Machine-learning estimates, not calculations

At the surrogate r²SCAN+rVV10 level, a film of orthorhombic AuSn4(010) on tetragonal RbN3(001) (remark: this method failed a lab check: work of separation) shows a work of separation of 0.45 J/m².
At the surrogate r²SCAN+rVV10 level, I4/m Zr5Te4(100) on Fm-3m Ir2P(110) shows a work of separation of 1.68 J/m².
According to surrogate r²SCAN+rVV10, P-31c Ti3O(0001) on Fd-3m ZrMo2(111) has a work of separation of 5.71 J/m².
At the surrogate r²SCAN+rVV10 level, a film of α-W(110) on tetragonal Zr2Ni(211) shows a work of separation of 4.97 J/m².
According to surrogate r²SCAN+rVV10, a film of cubic LaRh2(111) on L12 ScRh3(111) has a work of separation of 3.56 J/m².
At the surrogate r²SCAN+rVV10 level, a film of pyrite-type PdAs2(110) on hexagonal LaGa2(10-11) shows a work of separation of 2 J/m².
At the surrogate r²SCAN+rVV10 level, a film of hexagonal Ru2B3(10-10) on orthorhombic RbO(001) (remark: this method failed a lab check: work of separation) shows a work of separation of 0.51 J/m².
According to surrogate r²SCAN+rVV10, a film of rhombohedral LaAlO3(01-12) on cubic GaP(100) has a work of separation of 1.78 J/m².